ML estimates for known or invented materials (not first-principles results):

* glassy Zr₅₁Sb₁₄S₃₅ (at.%): ML-r2SCAN+rVV10 (remark: a learned potential made the glass) dens. 5.76 g/cm³
* B₄CeFe (space group Pbam): ML-GGA-PBEsol predicted band gap 0.00 eV
* (1 1 0) AsRhS surface (space group P2₁3): ML-r²SCAN r²SCAN adsorption energy of N 0.74 eV
* MgMnZrS4 (space group P42/nnm): ML-r²SCAN (remark: without LO-TO splitting) highest-frequency Γ mode without LO–TO splitting 373 1/cm
* CdSb₂ (space group P4₃2₁2), silicon substituting for antimony (Si_{Sb}): ML-r2SCAN with HSE06 band edges (remark: further charges may be stable) transition level ε(-/0) measured from the VBM 0.17 eV
* AlBaMgSr (space group F4̄3m): ML-r²SCAN predicted band gap 0.00 eV
* Ni5Ga3 on GaAs(110): ML-r2SCAN with HSE06 band edges (remark: this method failed a lab check) Schottky barrier Φ_n 0.59 eV
* (112̄2) Ac₅GePd₃ surface (space group P6₃/mcm): ML-r²SCAN work function 2.86 eV
* bilayer of MnPS₄: ML-r2SCAN+rVV10 (remark: this method failed a lab check) interfacial work of separation 0.256 J/m2
* In₂O₅Si (space group P2₁/c): ML-r²SCAN ion-clamped dielectric constant (r²SCAN) 3.57
* Ti₄P₃/Si(001) interface: ML-r2SCAN with HSE06 band edges (remark: this method failed a lab check) Schottky barrier Φ_n 0.34 eV
* amorphous Al51Y27Sb13Sr9 oxide: ML-r²SCAN (remark: a learned potential made the glass) formation energy E_f -3.13 eV/atom
* Mg₂MnZr₃ (space group R3̄m): ML-r²SCAN compression modulus 69 GPa
* P6/mmm NbAu2(11-20) on P42/mnm SnO2(100): ML-r2SCAN+rVV10 (remark: this method failed a lab check) separation work 2.44 J/m2
* Al₂As₅Au₂CsLa₈Te₂ (space group P3̄m1): ML-r2SCAN+rVV10 elastic shear modulus 29.0 GPa
* Hf₆WZn₅ (space group Cmmm): ML-r²SCAN formation energy per atom -0.20 eV/atom